A fitted model's guesses for real and hypothetical materials (not first-principles results)

Calculations on Ba6RhPd2Au (No. 146) with ML-r2SCAN yield a plasma frequency of 1.91 eV.
Calculations on ScWIr6 (No. 123) with ML-r2SCAN yield a plasma frequency of 5.27 eV.
Calculations on ZnCo4S8 (F-43m) with ML-r2SCAN yield a plasma frequency of 1.95 eV.
With ML-r2SCAN, we obtain for La2Mg15Sc12ZnFe3 (Pm) a plasma frequency of 1.78 eV.
With ML-r2SCAN, we obtain for CrNiC (No. 26) a plasma frequency of 1.99 eV.
With ML-r2SCAN, we obtain for Ti8CoAl2 (No. 12) a plasma frequency of 1.54 eV.
Calculations on VRh4Ge2 (No. 132) with ML-r2SCAN yield a plasma frequency of 2.64 eV.
Calculations on LaAu7Al5 (No. 44) with ML-r2SCAN yield a plasma frequency of 4.07 eV.
With ML-r2SCAN, we obtain for Al5Ge2Sn2 (No. 64) a plasma frequency of 4.45 eV.
Calculations on Y3CoGe3Si2 (No. 189) with ML-r2SCAN yield a plasma frequency of 3.23 eV.
Calculations on La9Nb3RuSe17 (Pmmm) with ML-r²SCAN+rVV10 yield a plasma frequency of 1.29 eV.
With ML-r2SCAN, we obtain for SmPd4Ni8 (I4/mmm) a plasma frequency of 3.74 eV.